Learned estimates of DFT results for known or invented materials (not first-principles results):

ML-RPBE run on cubic yttrium(III) nitride in Fm3̄m, cubic, (111) surface finished: adsorption energy of CO by RPBE = -1.84 eV
ML-r2SCAN with HSE06's shift run on amorphous GaGeSe (atomic ratio Ga:Ge:Se = 21:29:50) (remark: a learned potential made the glass; this method failed a lab check) finished: estimated Tauc gap = 1.00 eV
ML-r²SCAN run on Sc2AgCoGa4 in Pm finished: plasma frequency = 2.87 eV
ML-r²SCAN run on NpUTe2Pb4O16 in Pm finished: shear modulus = 42.8 GPa
ML-r²SCAN run on monoclinic CaNd₂Os₃Si₉ in Cm, monoclinic, neutral vacancy on the Nd sublattice, Nd-rich conditions finished: formation energy = 5.07 eV
ML-PBEsol run on rhombohedral YAu₂N₂ in R3̄m, rhombohedral, (0001) surface finished: work function = 5.30 eV
ML-PBEsol run on triclinic Y₂Zr₇N₁₀ in P1̄, triclinic, (100) surface finished: surface energy = 1.37 J/m²
ML-HSE06+SOC run on InSb/Al₀.₂₅Ga₀.₇₅As₀.₆₂₅P₀.₃₇₅ heterojunction (substrate: GaAs(001)) (remark: this method failed a lab check) finished: electron barrier from the first layer into the second = 0.69 eV
ML-r²SCAN run on tetragonal sodium beryllium phosphate in I4̄, tetragonal finished: electron effective mass = 0.55 electron masses
ML-r²SCAN run on amorphous SiO2/HfO2 with an oxide layer of 50% Ac and 50% Ce, at 3.6×10¹⁴ cations/cm² (remark: a learned potential made the glass; this method failed a lab check; the HfO2 is largely crystalline) finished: threshold shift = -0.540 V
ML-r2SCAN+rVV10 with HSE06 band edges run on trigonal MgBe₂N₂(101̄1) on a tetragonal BiOF(001) substrate finished: valence offset (film less substrate) = 3.08 eV
ML-HSE06 run on amorphous Ge15Ga11Si62Se12 (remark: a learned potential made the glass) finished: estimated gap without tail states = 1.95 eV